Learned estimates of DFT results for real and hypothetical materials.

monoclinic MoSeBr3 (No. 13) | ML-r2SCAN+U+rVV10 | hole effective mass mp* 3.8 m_e
monoclinic SrAcGaTiSe6 (001) surface (No. 11) | ML-r2SCAN | specific surface energy 0.38 J m-2
Pt(111) on a KBr(001) substrate | ML-r2SCAN+rVV10 with HSE06 band edges | n-type SBH 3.06 eV
tetragonal Li6Cd5SnSb4 (No. 82), lithium-site vacancy, defect formation energy minimized over growth conditions | ML-r2SCAN with HSE06 band edges (remark: further charges may be stable) | defect formation energy E^f for a mid-gap Fermi level -0.09 eV
SiGe(110)/ZrVSi interface | ML-r2SCAN | areal energy density of the interface 0.74 J m-2
ReTcSe2S2 (P-1) | ML-HSE06 | electronic dielectric constant 11.0
Dy6Y3Sc6V2In9O39 (C2/c) | ML-HSE06 (remark: 4f levels left out) | predicted band gap 2.98 eV
InAlAs2(110)/Pd2B interface | ML-r2SCAN | areal energy density of the interface 0.44 J m-2